# Approximate values from a learned model

At the ML-r²SCAN level, a-Al$_{2}$O$_{3}$ covered by LaV (remark: a learned potential made the glass; this method failed a lab check) shows an effective work function of 3.34 eV.

At the ML-r²SCAN level, largely disordered AgOs on amorphous SiO2 (remark: a learned potential made the glass; this method failed a lab check) shows an effective work function of 3.98 eV.

At the ML-r²SCAN level, a-HfO$_{2}$ covered by Y$_{3}$Ru, interfacial oxygen 7 nm⁻² (remark: a learned potential made the glass; this method failed a lab check) shows an effective work function of 3.31 eV.

At the ML-r²SCAN level, a-HfO$_{2}$ covered by crystalline Hf$_{3}$WC$_{4}$ (remark: a learned potential made the glass; this method failed a lab check) shows an effective work function of 3.96 eV.

At the ML-r²SCAN level, MoY on amorphous ZrO2 with 7 O/nm² between them (remark: a learned potential made the glass; this method failed a lab check) shows an effective work function of 3.50 eV.

According to ML-r²SCAN, a-HfSiO$_{4}$ covered by Nb$_{3}$Ir (remark: a learned potential made the glass; this method failed a lab check) has an effective work function of 4.11 eV.

At the ML-r²SCAN level, Ca3La on amorphous HfO2 with 2 O/nm² between them (remark: a learned potential made the glass; this method failed a lab check) shows an effective work function of 3.27 eV.

According to ML-r²SCAN, crystalline W3Lu on amorphous ZrO2 (remark: a learned potential made the glass; this method failed a lab check) has an effective work function of 3.67 eV.

At the ML-r²SCAN level, a-HfO$_{2}$ covered by crystalline IrTa (remark: a learned potential made the glass; this method failed a lab check) shows an effective work function of 4.16 eV.

According to ML-r²SCAN, a-ZrO$_{2}$ covered by Al$_{3}$Si (remark: a learned potential made the glass; this method failed a lab check) has an effective work function of 3.67 eV.

At the ML-r²SCAN level, a-Al$_{2}$O$_{3}$ covered by Rh$_{3}$Ba (remark: a learned potential made the glass; this method failed a lab check) shows an effective work function of 3.47 eV.

According to ML-r²SCAN, a-SiO$_{2}$ covered by Sn$_{3}$Ba (remark: a learned potential made the glass; this method failed a lab check) has an effective work function of 3.10 eV.

According to ML-r²SCAN, a-HfO$_{2}$ covered by IrFe (remark: a learned potential made the glass; this method failed a lab check) has an effective work function of 4.53 eV.

According to ML-r²SCAN, a-SiO$_{2}$ covered by Nb$_{3}$Ir (remark: a learned potential made the glass; this method failed a lab check) has an effective work function of 3.98 eV.

According to ML-r²SCAN, a-Al$_{2}$O$_{3}$ covered by Be$_{3}$Zr, interfacial oxygen 2 nm⁻² (remark: a learned potential made the glass; this method failed a lab check) has an effective work function of 3.70 eV.

At the ML-r²SCAN level, a-Al$_{2}$O$_{3}$ covered by crystalline Cr$_{3}$W (remark: a learned potential made the glass; this method failed a lab check) shows an effective work function of 4.22 eV.

According to ML-r²SCAN, a-HfSiO$_{4}$ covered by Ta$_{3}$V (remark: a learned potential made the glass; this method failed a lab check) has an effective work function of 4.14 eV.

According to ML-r²SCAN, a-HfSiO$_{4}$ covered by Lu$_{3}$Al (remark: a learned potential made the glass; this method failed a lab check) has an effective work function of 3.71 eV.

According to ML-r²SCAN, a-HfO$_{2}$ covered by crystalline Nb$_{3}$ScC$_{4}$, interfacial oxygen 4.5 nm⁻² (remark: a learned potential made the glass; this method failed a lab check) has an effective work function of 3.75 eV.

At the ML-r²SCAN level, NiLu on amorphous Al2O3 (remark: a learned potential made the glass; this method failed a lab check) shows an effective work function of 3.44 eV.

At the ML-r²SCAN level, a-ZrO$_{2}$ covered by Nb$_{3}$Pt (remark: a learned potential made the glass; this method failed a lab check) shows an effective work function of 3.98 eV.

According to ML-r²SCAN, a-SiO$_{2}$ covered by Ni$_{3}$Zr (remark: a learned potential made the glass; this method failed a lab check) has an effective work function of 4.02 eV.

According to ML-r²SCAN, a-Al$_{2}$O$_{3}$ covered by Zr$_{3}$Ir, interfacial oxygen 7 nm⁻² (remark: a learned potential made the glass; this method failed a lab check) has an effective work function of 3.49 eV.

According to ML-r²SCAN, HfSc on amorphous HfO2 with 4.5 O/nm² between them (remark: a learned potential made the glass; this method failed a lab check) has an effective work function of 3.40 eV.